A fitted model's guesses for real and hypothetical materials:

ML-DFT (r2SCAN) run on Au impurity in Pt at T = 850 K finished: segregation free energy at grain boundaries (ΔF_seg) = -0.14 eV
ML-DFT (r2SCAN) run on Tl impurity in Mo at T = 800 K finished: segregation free energy at grain boundaries (ΔF_seg) = -1.33 eV
ML-DFT (r2SCAN) run on Fe impurity in Ir at T = 600 K finished: segregation free energy at grain boundaries (ΔF_seg) = -0.16 eV
ML-DFT (r2SCAN) run on Au impurity in Cu at T = 650 K finished: segregation free energy at grain boundaries (ΔF_seg) = -0.33 eV